B3 Be4 K1 Li4 O12 (No. 13) by ML-r2SCAN -> m_h 6.7 m0
Hf1 O9 Si3 Tl2 (No. 176) by ML-r2SCAN+U -> m_h 2.15 m0
C7H14Br2O3 (No. 31) by ML-HSE06 -> estimated energy gap 5.75 eV
B2 Ba1 Se4 (No. 9), N-for-Se substitution by ML-HSE06 (remark: further charges may be stable) -> ε(0/-) − E_v 0.79 eV
Mg14 Sn1 Zr1 (No. 38) by ML-r2SCAN -> free-carrier plasma frequency 3.87 eV
monolayer MoSi2N4 on Sb(0001) by ML-r2SCAN+rVV10 with HSE06 band edges (remark: this method failed a lab check) -> E_c − E_F at the interface 0.59 eV
CsTlNaAs (P-3m1) by ML-r2SCAN+rVV10 -> electron effective mass 0.33 m0
amorphous Y69Al16Zr8Hf7 oxide by ML-r2SCAN+rVV10 (remark: a learned potential made the glass) -> dens. 5.26 g/cm³
57.1ZnO-16.1Ga2O3-23.8ZrO2-3Ta2O5 glass (mol%) by ML-r2SCAN+rVV10 (remark: a learned potential made the glass) -> formation energy relative to the pure elements -2.29 eV/atom
(010)-oriented Ba1 Ca1 F4 surface (No. 36), from the bulk band edges by ML-r2SCAN -> valence band maximum below the vacuum level 8.44 eV
InAs/AlAs0.125Sb0.875 on In0.875Al0.125As(001) by ML-HSE06+SOC (remark: this method failed a lab check) -> CBO (AlAs0.125Sb0.875 − InAs) 1.30 eV
(010)-oriented As1 In3 Se3 surface (No. 25), from the bulk band edges by ML-r2SCAN+rVV10 -> valence band maximum below the vacuum level 5.45 eV
CaCe2Zr3P8 (C2/m), (001) surface by ML-RPBE -> RPBE-calculated sulfur adsorption energy ΔE_S* -1.05 eV
HfIn3Cu14 (I41/amd), Hf and Cu on each other's sites, charge: 0 by ML-r2SCAN -> site-exchange energy for two neighboring atoms 1.38 eV
Y3Ag4Al2 (C2/m) by ML-r2SCAN -> free-carrier plasma frequency 3.89 eV
LaAl3Te6 (I222), at 300 K by ML-r2SCAN -> lattice contribution to thermal conductivity in the isotopically pure limit 1.23 W/mK